Q: What does ML-r²SCAN give for orthorhombic Sr₃InRhAu₄ (Cmmm, no. 65)?
A: The predicted band gap is 0.00 eV.

Q: What does ML-r2SCAN+D4 give for trigonal AlPdBrSe₂Cl (P-3m1, no. 164)?
A: The predicted band gap is 0.00 eV.

Task: estimate the ML-r²SCAN result for RbHf3NbN5 (R3m).
Answer: predicted band gap 0.00 eV

Q: What does ML-r²SCAN give for hexagonal Na₃Al₂H₉ (P6₃/mmc, no. 194)?
A: The predicted band gap is 3.51 eV.

Q: What does ML-r2SCAN+rVV10 give for cubic ZrPt₂Sn₃ (Pn-3m, no. 224)?
A: The predicted band gap is 0.00 eV.

Task: estimate the ML-r2SCAN+rVV10 result for orthorhombic K₃LaY₂As₃ (I222, no. 23).
Answer: predicted band gap 0.00 eV

Q: What does ML-r2SCAN+U give for monoclinic CaTi₆O₁₂ (C2/m, no. 12)?
A: The predicted band gap is 0.42 eV.

Q: What does ML-r²SCAN give for monoclinic Y₂Rh₃Pt₂ (C2/m, no. 12)?
A: The predicted band gap is 0.00 eV.

Task: estimate the ML-r2SCAN+rVV10 result for rhombohedral InSiTe₂ (R-3m, no. 166).
Answer: predicted band gap 0.00 eV

Q: What does ML-r²SCAN give for Sr5MnCuSi2As2 (I4/mcm)?
A: The predicted band gap is 0.00 eV.

Task: estimate the ML-r²SCAN result for monoclinic Hf₂RePd₄F₂₀ (C2/m, no. 12).
Answer: predicted band gap 0.64 eV

Task: estimate the ML-r²SCAN result for triclinic RaAlSi₅O₂N₇ (P1, no. 1).
Answer: predicted band gap 4.43 eV